Estimated by a model fitted to DFT

P63/mmc Ti2GaN(0001) on Pm-3m LaPd3(110) | ML-r2SCAN+rVV10 | work of separation: 4.19 J/m2
HfMo2 (110) (Fd-3m)/NiAs (10-10) (P63/mmc) | ML-r2SCAN+rVV10 | work of separation: 3.71 J/m2
Ti3InN (110) (Pm-3m)/SrF2 (110) (Fm-3m) | ML-r2SCAN+rVV10 (remark: this method failed a lab check: work of separation) | work of separation: 1.69 J/m2
NdS (100) (Fm-3m)/CrB4 (101) (Pnnm) | ML-r2SCAN+rVV10 | work of separation: 1.99 J/m2